Values estimated by a neural network for known or invented materials (not simulated directly)

ML-r2SCAN+rVV10, from the Fermi surface gives La$_{3}$Te$_{2}$S (space group C2/m, monoclinic) an average plasma frequency ω$_{p}$ of 2.68 eV.
ML-r2SCAN+U predicts that CaCo(TeO3)2 (space group R-3) has an electron band mass of 2.48 m_e.
ML-HSE06 predicts that Ni2OSe (space group I-42d) has an electronic part of the relative permittivity (ε$_{el}$) of 9.0.
ML-r2SCAN+rVV10 predicts that Co5Se8 (space group Pcc2) has a rigidity modulus of 46.7 GPa.
ML-r²SCAN gives BaCa3Au2 (space group C2/m) an enthalpy of formation of -0.57 eV/atom.
ML-r²SCAN gives Au$_{3}$SbS$_{4}$ (space group Pmn2$_{1}$, orthorhombic) a predicted band-gap energy of 0.75 eV.
ML-r²SCAN gives amorphous W59P14Fe19Co8 (remark: a learned potential made the glass) a formation energy of 0.19 eV/atom.
ML-r2SCAN with HSE06's shift gives amorphous Hf87Ba8Si5 oxide (remark: a learned potential made the glass; this method failed a lab check) a predicted Tauc band gap of 5.55 eV.
ML-r²SCAN gives intermetallic Ti$_{6}$CuAgIr$_{4}$ (space group P4/mmm, tetragonal) an enthalpy of formation of -0.64 eV/atom.
ML-r2SCAN+rVV10 with HSE06 band edges predicts that AlP (110) contacted by tetragonal MoO$_{2}$ (101) (remark: this method failed a lab check) has an electron injection barrier of 0.88 eV.
ML-HSE06 predicts that LaGa$_{3}$B$_{4}$O$_{12}$ (space group R32, rhombohedral) has an electronic part of the relative permittivity (ε$_{el}$) of 3.25.
ML-r²SCAN predicts that the (11-20) surface of GaAlP2 (space group P3m1) (from the bulk band edges) has a valence band maximum below the vacuum level of 5.64 eV.
ML-HSE06+SOC predicts that the interface of GaAs$_{0.5}$P$_{0.5}$ with GaSb, strained to InP (001) (remark: this method failed a lab check) has a conduction band discontinuity ΔE$_{c}$ (positive if higher in GaSb) of 0.46 eV.
ML-HSE06+SOC gives Ge/InP on AlP0.6875Sb0.3125(001) (remark: this method failed a lab check) a conduction band discontinuity ΔE$_{c}$ (positive if higher in InP) of -0.06 eV.
ML-r2SCAN+rVV10 gives the (011) surface of C7H5F2NO (space group P21) a γ$_{surf}$ of 0.15 J/m2.
ML-r2SCAN+rVV10 gives a film of BaSrTi$_{2}$O$_{6}$ (110) [perovskite (100)] on BeS (100) (remark: this method failed a lab check) a work of separation (WoS) of 1.86 J/m2.
ML-r2SCAN+rVV10 gives amorphous Zn45Si36W15Ga4 oxide (remark: a learned potential made the glass) an E-modulus of 64 GPa.
ML-r2SCAN+rVV10 predicts that Cu$_{2}$In$_{2}$S$_{5}$ (copper indium sulfide) (space group P42$_{1}$2, tetragonal) has an effective mass of a hole (m*$_{h}$) of 2.17 m_e.
ML-r2SCAN+U gives Mg3V2MoO8 (space group P2) a bulk modulus of 174 GPa.
ML-r2SCAN with hybrid band edges gives the GaN–Y$_{0.6}$Si$_{0.4}$O$_{1.03}$N$_{0.44}$ interface (remark: a learned potential made the glass; this method failed a lab check) a conduction band discontinuity ΔE$_{c}$ (positive if higher in Y$_{0.6}$Si$_{0.4}$O$_{1.03}$N$_{0.44}$) of 1.87 eV.
ML-r²SCAN predicts that largely disordered Y$_{3}$Ru/HfO$_{2}$, with 2 O/nm² at the interface (remark: a learned potential made the glass) has a W$_{sep}$ (unrelaxed) of 4.09 J/m2.
ML-HSE06 predicts that Sc$_{3}$AsSe$_{6}$ (space group F222, orthorhombic) has a predicted band-gap energy of 1.47 eV.
ML-r2SCAN+rVV10 gives the (10-14) face of NaErTe$_{2}$ (sodium erbium telluride) (space group R-3m, rhombohedral) (from the bulk band edges) (remark: 4f levels left out) a valence band maximum below the vacuum level of 4.95 eV.
ML-r2SCAN+rVV10 gives Ir (001) deposited on VN (001) (remark: this method failed a lab check) an interfacial cleavage energy of 3.14 J/m2.
ML-r2SCAN+U predicts that Zn$_{2}$CrNbO$_{6}$ (zinc chromium niobium oxide) (space group Pca2$_{1}$, orthorhombic) (remark: without LO-TO splitting) has a top zone-centre optical mode of 798 cm-1.
ML-r²SCAN predicts that BaAl2N2 (space group R-3m) (at 300 K) has an isotopically pure lattice thermal conductivity of 14.0 W/m·K.
ML-r²SCAN gives a neutral O vacancy in H2TiO3 (space group Ama2) (O-rich) an E$_{form}$ of 3.42 eV.
ML-r²SCAN predicts that Al$_{0.48}$Si$_{0.31}$Ta$_{0.21}$O$_{1.86}$ glass (remark: a learned potential made the glass) has a formation energy of -3.00 eV/atom.
ML-r2SCAN+rVV10 predicts that ML ZrNCl on a Bi (0001) electrode has a W$_{ad}$ (unrelaxed) of 0.21 J/m2.
ML-r2SCAN+rVV10 gives ML TiS$_{3}$ on a TaC (100) electrode a W$_{ad}$ (unrelaxed) of 0.99 J/m2.
ML-r2SCAN+rVV10 predicts that C$_{4}$H$_{4}$CuIN$_{2}$S (space group P-1, triclinic) (remark: without LO-TO splitting) has a top zone-centre optical mode of 3211 cm-1.
ML-r²SCAN gives Dy4In5BPd7 (space group Pmna) a free-carrier plasma frequency of 2.95 eV.